According to ML-r2SCAN, RhSn2 (Cmce) has a phonon free energy Fph(50 K) of 23 meV/atom.

At the ML-r2SCAN level, CuNb6O23Rb6Sn2 (Pnma) shows a phonon free energy Fph(50 K) of 59 meV/atom.

According to ML-r2SCAN, P4SiSn2 (I41/amd) has a phonon free energy Fph(50 K) of 44 meV/atom.

At the ML-r2SCAN level, CaIr2Si2 (I4/mmm) shows a phonon free energy Fph(50 K) of 44 meV/atom.

At the ML-r2SCAN level, In6RuF12 (Pmmn) shows a phonon free energy Fph(50 K) of 37 meV/atom.

At the ML-r2SCAN level, AcGaN2 (P21/c) shows a phonon free energy Fph(50 K) of 55 meV/atom.

According to ML-r2SCAN, AsPrSe (P4/nmm) has a phonon free energy Fph(50 K) of 24 meV/atom.

At the ML-r2SCAN level, F7SrTa (P21/m) shows a phonon free energy Fph(50 K) of 53 meV/atom.

At the ML-r2SCAN level, Ca2F2O2Sr (I4/mmm) shows a phonon free energy Fph(50 K) of 48 meV/atom.

According to ML-r2SCAN, CsH5NiRb2 (C2/m) has a phonon free energy Fph(50 K) of 101 meV/atom.

At the ML-r2SCAN+rVV10 level, CuH20N4O6Sn18 (P-1) shows a phonon free energy Fph(50 K) of 130 meV/atom.

According to ML-r2SCAN, SrAg9Ga2 (I41/amd) has a phonon free energy Fph(50 K) of 18 meV/atom.